These calculated values have been blurred a little, so none is exact

Compound	Symmetry	Case	Theory	Remark	Result
wurtzite AlN	-	carbon substituting for nitrogen paired with a zirconium atom occupying an aluminum site	approximate HSE06	-	reaction energy gain for C_N(+1) + Zr_Al(+1) + h⁺ → C_N–Zr_Al(+3) -0.22 eV
ZrO2	-	mobile interstitial Ti carrying total charge +2, monoclinic	approximate r2SCAN	If the spin changes on the way, to 2 unpaired electrons, the barrier in HSE06 could be as low as 2.35 eV	activation energy for migration (along [1 0 1]) 2.92 eV
rutile GeO2	-	mobile interstitial Mg [+2]	approximate r2SCAN	-	activation energy for migration (along [0 0 1]) 0.57 eV
beta-SiC	-	P on the Si site beside N at a C site	approximate HSE06	-	binding energy (positive if they attract) (Fermi level at the conduction band's bottom) -0.41 eV
Ge (germanium)	-	interstitial vanadium diffusion, q=+1, unpaired electrons: 4	approximate DFT-r2SCAN	-	energy barrier for three-dimensional migration 0.18 eV
beta-Ga2O3	-	N on the O sublattice in the first coordination shell of a single Ga vacancy	approximate HSE06	N_O–v_Ga can rearrange into a lower defect; v_Ga(+2) can rearrange into a lower defect; the host may rearrange around v_Ga(+2); v_Ga can rearrange into a lower defect	complex binding energy with E_F at the host's own trapped hole's level 6 eV
α-quartz SiO2	-	B on the Si sublattice with an extra Cu atom between lattice sites as its nearest neighbour	approximate HSE06	-	+1/0 ionization level above the VBM 2.67 eV
In2O3	Ia-3	interstitial W atoms in charge state +4, bixbyite	approximate HSE06	In r2SCAN a form with the displaced host atom further from the guest, or the host further rearranged, lies up to 1.2 eV below the lowest compact form; If the spin changes on the way, to 2 unpaired electrons, the barrier in r2SCAN could be as low as 1.58 eV; If the spin changes on the way, to 2 unpaired electrons, the barrier in HSE06 could be as low as 1.50 eV	long-range migration barrier (in all three dimensions) 1.69 eV
GaN	P63mc	interstitial P atoms in the +3 charge state, wurtzite	approximate r2SCAN	-	activation energy for migration (within the (0 0 1) plane) 1.23 eV
TiO2	-	interstitial He atoms in charge state 0, rutile	approximate r2SCAN	-	migration barrier (along [0 0 1]) 0.03 eV
diamond cubic Si	-	Au_Si-B_Si complex	approximate HSE06	-	binding energy (positive if they attract) (Au_Si(-1) + B_Si(-1) → Au_Si–B_Si(-2)) -1.16 eV
HfZrO4	Pc	O vacancy, an ordered alloy	approximate HSE06	-	+1/0 level relative to the VBM 3.79 eV